Approximate values: calculated results with some random noise added.

With the approximate r²SCAN+rVV10 with HSE06 band edges functional, the valence band discontinuity ΔEv (positive if higher in LaGaO3) for the LaGaO3(100)/BaSrTi2O6(100) [perovskite (110)] heterointerface works out to -0.1 eV.
Applied to Ga-vacancy-assisted migration of Ga-site Zr in zinc-blende gallium(III) antimonide (doubly negative), approximate HSE06 gives the highest saddle-point energy for solute jumps as about 0.92 eV.
In approximate r²SCAN with HSE06 band edges, the p-type Schottky barrier height associated with Rh3Te2 deposited on 6H-SiC(0001) (remark: this method failed its lab check) is 1.5 eV.
The energy of partitioning from GaAs into AlAs for the AlAs/GaAs(001) heterojunction with an interfacial Te_As defect (1.56 x 10^14 cm^-2), according to approximate HSE06, is about 0.02 eV.
For the p-type Schottky barrier height of PtGe on GaN(0001) (remark: this method failed its lab check), approximate r²SCAN with HSE06 band edges yields 1.6 eV.
Our approximate HSE06 estimate of the dopant segregation energy (interface minus Ge bulk) for an interstitial fluorine impurity at the film-substrate interface of Si0.5Ge0.5 on Ge(001) (1.55 x 10^14 cm^-2) (remark: the alloy is an ordered stand-in) is about -0.33 eV.
The value we adopt for the approximate PBE0 pairing energy for v_Ge^-2 + v_O^0 → (v_Ge-v_O)^-2 (> 0 is attractive) of a vacancy of Ge next to a vacancy of O in alpha-quartz GeO2 (P3121) (remark: v_Ge–v_O can rearrange into a lower defect; v_Ge can rearrange into a lower defect) is 3.04 eV.
The approximate r²SCAN (VASP, relaxed) electron SBH shift for a substitutional arsenic dopant at the amorphous-Ti0.50Si0.50-on-Si contact (wide sample 1, atomic layer 1, Si site 1, neighbouring atoms: 2 Ti and 3 Si) is 0.15 eV.
Result for Si on Ga's site next to Zn on Ga's site in β-Ga2O3 (C2/m), approximate HSE06 level, pairing energy for neutral pair from neutral constituents (> 0 is attractive): 3.55 eV.
Entry for a pair made of a C atom occupying a N lattice site and a Mg atom occupying a Ga lattice site (C_N–Mg_Ga) in alpha-gallium(III) nitride: approximate r2SCAN (-1/-2) charge transition level above the VBM = about 1.61 eV.
As for the Al0.5625Ga0.4375As0.5P0.5/AlAs0.8125P0.1875 heterojunction on GaP(001), the valence band discontinuity ΔEv (positive if higher in Al0.5625Ga0.4375As0.5P0.5) with approximate HSE06 with spin–orbit coupling comes out at 0.11 eV.
Within approximate PBE0, the pairing energy for Al_Si^+1 + Ga_Si^0 → (Al_Si-Ga_Si)^+1 (> 0 is attractive) for a pair made of an Al atom occupying a Si lattice site and a Ga atom occupying a Si lattice site (Al_Si–Ga_Si) in quartz (silicon dioxide) (P3221, #154) (remark: the host may rearrange around Al_Si–Ga_Si(+1)) comes to 0.74 eV.
